amorphous Si54Mg37Y9 oxide was studied in ML-r2SCAN (remark: a learned potential made the glass), where its total dielectric constant (electronic + ionic) equals 7.36.
Within ML-r2SCAN with HSE06's shift, Ge–Se–S glass (42 at.% Ge, 24 at.% Se and 34 at.% S) (remark: a learned potential made the glass; this method failed a lab check) is found to have an estimated optical gap E_opt from Tauc extrapolation of 1.41 eV.
Within ML-r2SCAN, the (01-12) surface of Ag3Ni2Cu [P-3m1, trigonal] is found to have a surface energy of 1.23 J m⁻².
Within ML-HSE06, CdMgCrTaO6 [Pc, monoclinic] is found to have an electronic part of the relative permittivity (εel) of 4.57.